Estimates from a network trained on simulations

Calculations on Cl on O's site in BaZn2(AsO4)2 (P21/c) (in the growth that favours it most) with ML-r2SCAN with HSE06 band edges (remark: further charges may be stable) yield a formation energy with the Fermi level at midgap of 1.30 eV.